Machine-learning estimates, not calculations

When the Ge-Si pair (Ge_Mo–Si_S) in 2H-MoS2 is calculated with estimated HSE06, the Eb ((Ge_Mo–Si_S)′′ formed from Ge_Mo′ + Si_S′, positive means attraction) is 0.59 eV.